ML-r2SCAN predicts that NiMnPdS4 (Imma) has a heat of formation of -0.6 eV atom⁻¹. ML-r2SCAN predicts that the (20-3) surface of MgFe3P2 (C2/m) has a work function Φ of 4.0 eV. ML-r2SCAN+rVV10 gives Cs4CI3 (Cmmm) a K0 of 12 GPa. ML-HSE06 gives the Zn_Al defect in rhombohedral ordered Ga0.5Al0.5P (R3m) (remark: further charges may be stable) an ε(0/−) − Ev of 0.0 eV. ML-PBEsol gives orthorhombic YMg4Ag (Pmma) a shear modulus of 23 GPa. ML-r2SCAN predicts that trigonal Ba2Ca(GaO3)2 (P-31m) has an electronic dielectric constant of 3.5. ML-r2SCAN predicts that a neutral Zn vacancy in Sc8Ag2Zn (C2/m) (Zn-rich) has a formation energy E_f of 2.2 eV. ML-r2SCAN predicts that monoclinic BaAg3As2 (C2/m) has a heat of formation of -0.5 eV atom⁻¹. ML-r2SCAN on a learned potential's paths predicts that B vacancy diffusion in tetragonal BaRh2B2 (I4/mmm) (path: the easiest) has an activation barrier for hopping of 3.5 eV. ML-r2SCAN predicts that tetragonal La6Ge6Sb12Ir7Pt (P4/nmm) has a heat of formation of -0.8 eV atom⁻¹. ML-HSEsol gives Al4GeS4 (Pa-3) (remark: without LO-TO splitting) a highest Γ-point phonon frequency of 499 1/cm. ML-HSE06 gives the Li_Sr defect in tetragonal SrMg3TiN4 (I4_1/a) (remark: further charges may be stable) an ε(0/−) − Ev of 0.3 eV. ML-r2SCAN+rVV10 predicts that PbCdZn3Se5 (P213) has a shear modulus of 20 GPa. an ML model of a learned potential gives amorphous V43Si37Ti20 oxynitride with 21% N a density of 3.5 g/cm^3. ML-r2SCAN+rVV10 gives amorphous Sb40Si18Se37Te5 (remark: a learned potential made the glass) a ΔEf of -0.1 eV atom⁻¹. ML-HSE06 predicts that orthorhombic Ga2Al2As2O9 (Pbam) has an electronic dielectric constant of 3.3.